Estimated by a model fitted to DFT

film of cubic TmIn3(111) on hexagonal Sc2O2S(0001) / estimated r2SCAN+rVV10 (remark: this method failed a lab check: work of separation) / work of separation per unit area: 0.74 J/m2
film of orthorhombic V2C(010) on tetragonal MgSb2O6(101) / estimated r2SCAN+rVV10 (remark: this method failed a lab check: work of separation) / work of separation per unit area: 3.92 J/m2
film of cubic HfRu(111) on cubic Co2MnSi(111) / estimated r2SCAN+rVV10 / work of separation per unit area: 4.4 J/m2
film of tetragonal HfH2(112) on cubic Ta(100) / estimated r2SCAN+rVV10 / work of separation per unit area: 3.73 J/m2
Fm-3m Al(111) on Im-3m Mo(110) / estimated r2SCAN+rVV10 / work of separation per unit area: 4.39 J/m2
film of cubic CuAu3(110) on orthorhombic Cr3C2(001) / estimated r2SCAN+rVV10 / work of separation per unit area: 3.09 J/m2
film of cubic Ir3Ge7(100) on tetragonal Ca4P2O(001) / estimated r2SCAN+rVV10 (remark: this method failed a lab check: work of separation) / work of separation per unit area: 1.36 J/m2
film of tetragonal Nb4O5(100) on cubic Ir2P(110) / estimated r2SCAN+rVV10 / work of separation per unit area: 3.88 J/m2
film of cubic ScPd3(110) on hexagonal Co(10-10) / estimated r2SCAN+rVV10 / work of separation per unit area: 3.6 J/m2
Sb2O3(100) (valentinite type) covered by Pt(001) / estimated r2SCAN+rVV10 (remark: this method failed a lab check: a work of adhesion's change between two substrates) / interface separation energy: 0.98 J/m2
Pm-3m ZrRh3(100) on P63/mmc MoSe2(0001) / estimated r2SCAN+rVV10 (remark: this method failed a lab check: work of separation) / work of separation per unit area: 1.7 J/m2
film of cubic LiGa(111) on tetragonal MnO2(101) / estimated r2SCAN+rVV10 (remark: this method failed a lab check: work of separation) / work of separation per unit area: 2.31 J/m2
film of cubic Cr3Si(110) on hexagonal Hf5Si3(10-10) / estimated r2SCAN+rVV10 / work of separation per unit area: 4.89 J/m2
film of orthorhombic TiGe2(010) on tetragonal Ta5Ge3(110) / estimated r2SCAN+rVV10 / work of separation per unit area: 3.49 J/m2
P63/mmc MoS2(0001) on I4/mmm Ca4Sb2O(001) / estimated r2SCAN+rVV10 / work of separation per unit area: 0.43 J/m2
film of hexagonal Hf(10-10) on tetragonal BaHI(001) / estimated r2SCAN+rVV10 (remark: this method failed a lab check: work of separation) / work of separation per unit area: 0.64 J/m2
film of cubic Na2Te(110) on tetragonal Ba4Sb2O(001) / estimated r2SCAN+rVV10 / work of separation per unit area: 0.42 J/m2
film of hexagonal TaGe2(10-11) on tetragonal TiAl3(001) / estimated r2SCAN+rVV10 / work of separation per unit area: 3.13 J/m2
film of cubic Ag(111) on orthorhombic CaAg(001) / estimated r2SCAN+rVV10 / work of separation per unit area: 1.86 J/m2
Pm-3m Ti3AlN(100) on Fm-3m YSb(100) / estimated r2SCAN+rVV10 / work of separation per unit area: 1.51 J/m2
Pnma TiB(101) on P63mc MgTe(10-10) / estimated r2SCAN+rVV10 (remark: this method failed a lab check: work of separation) / work of separation per unit area: 1.75 J/m2
Mo-ended Mo3Si(001) (A15 type) covered by Y(0001) / estimated r2SCAN+rVV10 (remark: this method has passed no lab check, and failed one on pairs that react) / interface separation energy: 3.14 J/m2
GeO2(101) (rutile structure) covered by Sr(001) / estimated r2SCAN+rVV10 (remark: this method failed a lab check: a work of adhesion's change between two substrates) / interface separation energy: 3.25 J/m2
film of orthorhombic Zr2Se(010) on cubic Ni(110) / estimated r2SCAN+rVV10 / work of separation per unit area: 4.16 J/m2